Surrogate-model predictions

At the ML-estimated r2SCAN+rVV10 level, Fd-3m HfW2(111) on P212121 BaSiO3(001) (remark: this method failed a lab check: work of separation) shows an ideal work of separation (W_sep) of 1.67 J/m².
At the ML-estimated r2SCAN+rVV10 level, P63/mmc BN(0001) on R-3m Bi2Se3(0001) shows an ideal work of separation (W_sep) of 0.28 J/m².
At the ML-estimated r2SCAN+rVV10 level, hexagonal WN(10-10) grown on hexagonal CuI(10-10) (remark: this method failed a lab check: work of separation) shows an ideal work of separation (W_sep) of 0.69 J/m².
At the ML-estimated r2SCAN+rVV10 level, tetragonal WSi₂(001) grown on tetragonal Zr₉S₂(001) shows an ideal work of separation (W_sep) of 4.21 J/m².
According to ML-estimated r2SCAN+rVV10, tetragonal Mo₂N(001) grown on cubic Y₂C₃(100) has an ideal work of separation (W_sep) of 2.41 J/m².
According to ML-estimated r2SCAN+rVV10, monoclinic Pd₇Se₂(001) grown on cubic LiCl(100) (remark: this method failed a lab check: work of separation) has an ideal work of separation (W_sep) of 0.43 J/m².
According to ML-estimated r2SCAN+rVV10, cubic Co(111) grown on orthorhombic Ag₃PS₄(010) (remark: this method failed a lab check: work of separation) has an ideal work of separation (W_sep) of 1.74 J/m².
According to ML-estimated r2SCAN+rVV10, hexagonal Sc₅Si₃(0001) grown on tetragonal Pt₂Si(101) has an ideal work of separation (W_sep) of 3.35 J/m².
At the ML-estimated r2SCAN+rVV10 level, orthorhombic Hf₃AlN(001) grown on orthorhombic LiC(011) (remark: this method failed a lab check: work of separation) shows an ideal work of separation (W_sep) of 1.73 J/m².
At the ML-estimated r2SCAN+rVV10 level, Pm-3m LiTl(110) on Fm-3m La(100) shows an ideal work of separation (W_sep) of 1.49 J/m².
At the ML-estimated r2SCAN+rVV10 level, cubic Co(110) grown on cubic KH(110) (remark: this method failed a lab check: work of separation) shows an ideal work of separation (W_sep) of 1.26 J/m².
At the ML-estimated r2SCAN+rVV10 level, cubic ScAl₃(110) grown on tetragonal Ti₅Se₄(100) shows an ideal work of separation (W_sep) of 1.27 J/m².
At the ML-estimated r2SCAN+rVV10 level, P21/c SrNb2O6(011) on P4mm PbTiO3(100) shows an ideal work of separation (W_sep) of 1.27 J/m².
According to ML-estimated r2SCAN+rVV10, P21/m ZrTe3(10-1) on Pm-3m MgPd(110) has an ideal work of separation (W_sep) of 1.55 J/m².
At the ML-estimated r2SCAN+rVV10 level, orthorhombic Sc₂Se₃(001) grown on orthorhombic Ca₃GeO(121) shows an ideal work of separation (W_sep) of 0.96 J/m².
According to ML-estimated r2SCAN+rVV10, hexagonal Pt₂Ge(11-21) grown on cubic HfIr₃(111) has an ideal work of separation (W_sep) of 3.85 J/m².
At the ML-estimated r2SCAN+rVV10 level, tetragonal Cu₂S(100) grown on rhombohedral SrCN₂(01-12) shows an ideal work of separation (W_sep) of 0.56 J/m².
At the ML-estimated r2SCAN+rVV10 level, Pbcm TlF(100) on R-3c Ga2O3(01-12) shows an ideal work of separation (W_sep) of 0.53 J/m².
According to ML-estimated r2SCAN+rVV10, orthorhombic Cu₃Al(100) grown on cubic AuZn(110) has an ideal work of separation (W_sep) of 2.75 J/m².
At the ML-estimated r2SCAN+rVV10 level, tetragonal RuO₂(110) grown on SiC(100) [F-43m] (remark: this method failed a lab check: work of separation) shows an ideal work of separation (W_sep) of 4.64 J/m².
At the ML-estimated r2SCAN+rVV10 level, orthorhombic VB(010) grown on orthorhombic BiTi₈O₇(010) shows an ideal work of separation (W_sep) of 3.83 J/m².
According to ML-estimated r2SCAN+rVV10, tetragonal Nb₄N₅(100) grown on trigonal Ni₂In₃(10-10) has an ideal work of separation (W_sep) of 1.8 J/m².
At the ML-estimated r2SCAN+rVV10 level, tetragonal Zr₂Si(211) grown on tetragonal TaMoN(001) shows an ideal work of separation (W_sep) of 2.58 J/m².
According to ML-estimated r2SCAN+rVV10, cubic NdHg(100) grown on cubic LaPt₂(110) has an ideal work of separation (W_sep) of 2.93 J/m².